{"formula": "Sc₄GeC₂S", "sg": "P6̄m2", "xc": "ML-DFT (r2SCAN)", "formation energy from the elements [eV per atom]": -1.14}
{"formula": "amorphous Al45La29Y26 oxide", "xc": "ML-r2SCAN+rVV10", "remark": "a learned potential made the glass", "Young modulus [GPa]": 102}
{"formula": "Ti3Mn2Pt", "sg": "P4/mmm", "xc": "ML-DFT (r2SCAN)", "G-modulus [GPa]": 83}
{"formula": "monolayer arsenene on Ni(110)", "xc": "ML-r2SCAN+rVV10 with HSE06 band edges", "remark": "this method failed a lab check", "n-type Schottky barrier height [eV]": 0.96}
{"formula": "Pt2Si on ZnTe(110)", "xc": "ML-DFT (r2SCAN)", "interfacial energy σ [J m⁻²]": 1.03}
{"formula": "InAl₃O₆", "sg": "P1̄", "case": "Seᵢ", "xc": "an ML model of the study of a defect (r2SCAN, against HSE06's band edges)", "remark": "further charges may be stable", "defect formation energy for a midgap Fermi level, minimized over the allowed atomic chemical potentials [eV]": 5.45}
{"formula": "HfRh₆Ir₂", "sg": "C2/m", "xc": "ML-DFT (r2SCAN)", "ωp [eV]": 4.41}
{"formula": "ZrCo₂NiIr₂Al₃", "sg": "I4̄m2", "xc": "ML-DFT (r2SCAN)", "G-modulus [GPa]": 93}
{"formula": "HgₓZn₁₋ₓS (x = 0.125)/ZnS₁₋ₓSeₓ (x = 0.625) interface, coherently strained to (001)-oriented ZnS₀.₁₂₅Se₀.₈₇₅", "xc": "ML-HSE06 with spin–orbit coupling", "remark": "this method failed a lab check", "valence band offset ΔEv (positive if lower in ZnS₀.₃₇₅Se₀.₆₂₅) [eV]": -0.27}
{"formula": "melt-quenched amorphous Si₀.₄₅Al₀.₃₂Ta₀.₂₃O₁.₉₆", "xc": "ML-r2SCAN with HSE06's shift", "remark": "a learned potential made the glass; this method failed a lab check", "estimated Tauc gap [eV]": 5.17}
{"formula": "amorphous Al68Si28B4 oxide", "xc": "ML-r2SCAN+rVV10", "remark": "a learned potential made the glass", "mass density [g/cc]": 2.84}
{"formula": "Y₃Zn₂CdAs₃", "sg": "P2/c", "xc": "ML-DFT (r2SCAN)", "ωp [eV]": 2.38}
{"formula": "Zn₂Ga₂O₅", "sg": "P2₁", "xc": "ML-hybrid DFT (HSE06)", "low-frequency dielectric constant": 8.4}
{"formula": "Cu2NiO4", "sg": "I41/amd", "case": "(001) surface", "xc": "ML-DFT (r2SCAN)", "ionization potential (IP) [eV]": 6.00}
{"formula": "Pt₂HfGe", "sg": "Cmcm", "xc": "ML-DFT (r2SCAN)", "formation energy from the elements [eV per atom]": -0.92}
{"formula": "Ca₆LaN₅", "sg": "P6₃/mcm", "case": "Pm_Ca", "xc": "ML-hybrid DFT (HSE06)", "remark": "further charges may be stable; 4f levels left out", "transition level ε(0/+1) measured from the VBM [eV]": 1.67}
{"formula": "Na₂SnO₃", "sg": "P3₁12", "xc": "ML-DFT (r2SCAN)", "incompressibility [GPa]": 89}
{"formula": "MnRh₁₅Ga₄", "sg": "P4/mmm", "xc": "ML-DFT (r2SCAN)", "formation energy from the elements [eV per atom]": -0.31}
{"formula": "CoMnWO6", "sg": "P-31c", "case": "at 300 K", "xc": "ML-r2SCAN+U", "isotopically pure κph [W m-1 K-1]": 6.9}
{"formula": "CsGaP", "sg": "P21/c", "xc": "ML-DFT (r2SCAN)", "ε∞": 7.11}
{"formula": "AgAl₃As₂Se₂", "sg": "P4̄m2", "case": "As_Al", "xc": "ML-hybrid DFT (HSE06)", "remark": "further charges may be stable", "transition level ε(0/+1) measured from the VBM [eV]": 0.84}
{"formula": "melt-quenched amorphous Te₀.₄₅Sb₀.₄₂Si₀.₀₈Ga₀.₀₅", "xc": "ML-r2SCAN+D3", "remark": "a learned potential made the glass", "estimated Eg (without band tails) [eV]": 1.01}
{"formula": "H₃₃C₂₅BrN₈O₈", "sg": "P1̄", "xc": "ML-r2SCAN+rVV10", "G-modulus [GPa]": 5.9}
{"formula": "Sn/ZnO(0001̄) Schottky contact", "xc": "ML-r2SCAN with HSE06 band edges", "remark": "this method failed a lab check", "n-type Schottky barrier height [eV]": 0.15}